{"compound": "amorphous bismuth zirconium aluminum oxide (Zr/(Bi+Zr+Al) = 0.26, Al/(Bi+Zr+Al) = 0.19)", "method": "ML-r2SCAN+rVV10", "remark": "a learned potential made the glass", "mass density [g/cm3]": 7.00}
{"compound": "In0.25Ga0.75As0.75Sb0.25/In0.5Al0.5As0.75P0.25 heterojunction on GaAs(001)", "method": "ML-HSE06+SOC", "remark": "this method failed a lab check", "valence band discontinuity ΔEv (positive if higher in the first layer) [eV]": 0.73}
{"compound": "Al0.375Ga0.625As0.6875P0.3125/ZnSe0.9375Te0.0625 heterojunction on GaAs(001)", "method": "ML-HSE06+SOC", "remark": "this method failed a lab check", "conduction band discontinuity ΔEc (positive if higher in the second layer) [eV]": -0.26}
{"compound": "orthorhombic chromium tin fluoride (CrSnF5)", "space_group": "#71", "method": "ML-r2SCAN+U, with HSE06's ε∞", "static relative permittivity": 17.2}
{"compound": "tetragonal copper zinc barium selenide (Cu2ZnBaSe4)", "space_group": "#121", "method": "ML-r2SCAN meta-GGA", "average linear thermal expansion coefficient at 300 K [10⁻⁶/K]": 13.7}
{"compound": "rhombohedral ordered Ba0.6Sr0.4Ca2Sb2", "space_group": "#160", "method": "ML-HSE06 hybrid DFT", "estimated band gap [eV]": 1.44}
{"compound": "TaTi3Sb5Os2Ru3", "space_group": "R3", "method": "ML-rev-vdW-DF2", "formation enthalpy [eV/atom]": -0.40}
{"compound": "hexagonal magnesium sulfide (MgS)", "space_group": "#186", "system": "diffusion of interstitial Mg, ion charge: 2, path: the easiest", "method": "ML-r2SCAN+rVV10 on a learned potential's paths", "migration energy ΔEm [eV]": 0.83}